At the ML-r²SCAN+rVV10 level, a-La2O3–Al2O3–SiO2 (40 mol% La2O3, 20 mol% Al2O3, 40 mol% SiO2) (remark: a learned potential made the glass) shows a mass density (ρ) of 4.8 g/cc.
At the ML-r²SCAN+rVV10 level, amorphous Ni50B36Zr14 oxide (remark: a learned potential made the glass) shows a mass density (ρ) of 4.2 g/cc.
At the ML-r²SCAN+rVV10 level, amorphous As11Te60S29 (remark: a learned potential made the glass) shows a mass density (ρ) of 4.9 g/cc.
At the ML-r2SCAN meta-GGA level, amorphous W40Ga35Nb25 alloy (at.%) (remark: a learned potential made the glass) shows a mass density (ρ) of 12.2 g/cc.
At the ML-r²SCAN+rVV10 level, amorphous Si51Mg19Sn19Ga11 oxide (remark: a learned potential made the glass) shows a mass density (ρ) of 3.6 g/cc.
According to ML-r²SCAN+rVV10, a-HfO2–Al2O3–WO3–SiO2 (40.7 mol% HfO2, 16.3 mol% Al2O3, 25.6 mol% WO3, 17.4 mol% SiO2) (remark: a learned potential made the glass) has a mass density (ρ) of 5.9 g/cc.
At the ML-r²SCAN+rVV10 level, a-Si0.64Sc0.26Bi0.1O0.66N0.77 (remark: a learned potential made the glass) shows a mass density (ρ) of 3.7 g/cc.
At the ML-r²SCAN+rVV10 level, amorphous Sr42Hf36La22 oxide (remark: a learned potential made the glass) shows a mass density (ρ) of 6.5 g/cc.